ML estimates for possibly hypothetical materials (not calculations)

Q: What does ML-r²SCAN with HSE06 band edges give for vanadium incorporated on the Ti sublattice in titanium dioxide (TiO₂) in P4₂/mnm (remark: further charges may be stable)?
A: The transition level above valence band (0/-1) is 2.3 eV.

Q: What does ML-DFT (r2SCAN) give for InO₆Y₃ in Pnnm (remark: without LO-TO splitting)?
A: The top optical phonon is 662 cm-1.

Task: estimate the ML-r²SCAN+rVV10 result for a-Se₀.₈₆Sr₀.₁₄ (remark: a learned potential made the glass).
Answer: formation energy -0.3 eV/atom

Q: What does ML-DFT (r2SCAN) give for Al₃CrGa₂Y₃ in P6̄2m?
A: The shear modulus is 62 GPa.